Surrogate-model predictions

Task: estimate the ML-predicted HSE06 result for the (S_Si + Mnᵢ) complex in diamond cubic Si.
Answer: binding energy Eb for (S_Si-Mnᵢ)•• from S_Si• + Mnᵢ• (positive = bound) 0.78 eV

Task: estimate the ML-estimated HSE06 result for the (Sn_Ga + Niᵢ) complex in beta-Ga₂O₃ (remark: shallow levels aren't counted).
Answer: E_CBM - E(2+/+) 1.44 eV